Please note that all values here are machine-learned estimates of the indicated method's results, not actual calculations or measurements. Some random noise has been added.

Within the ML-estimated HSE06 approximation, the association energy (energy released on pairing, with all species neutral) for Ru at an interstitial site and a single Mo atom replacing Ga on neighbouring sites in zinc-blende GaP takes the value 1.6 eV.
With the ML-estimated HSE06 functional, the binding energy (drop in energy from two distant neutral defects to one neutral pair) for Mo occupying one W site adjacent to an added Al atom on top of the layer in monolayer WS2 works out to about 1.8 eV.
At the ML-estimated HSE06 level, the neutral-pair binding energy for Nb at an interstitial site directly beside a single Pd atom replacing Zn in wurtzite ZnO is 4.4 eV.
According to ML-estimated HSE06, the pair binding energy (energy of the isolated neutral defects minus that of the neutral pair) for an extra Sc atom between lattice sites and the Zn_i defect on neighbouring sites in 4H-SiC equals about 0.84 eV.
For a system consisting of S occupying one N site next to the Ag interstitial in AlN, the ML-estimated HSE06 binding energy (energy released when two neutral defects form a neutral pair) is 0.83 eV.
[ML-estimated HSE06] The pair binding strength (energy by which the neutral pair lies below its separate neutral constituents) for an extra Mo atom between lattice sites adjacent to the V_O defect in bixbyite In2O3 is 1.0 eV.
Turning to a vacancy left by a missing S atom directly beside an added S atom on top of the layer in monolayer WS2, the ML-estimated HSE06 binding energy (separated minus paired, all defects neutral) amounts to 4.17 eV.
The predicted complex binding energy (sum of the two neutral formation energies minus that of the neutral pair) for α-Al2O3 containing Y at a site normally held by Al and Hf at a site normally held by Al as nearest neighbours, using ML-estimated HSE06, is 0.9 eV.
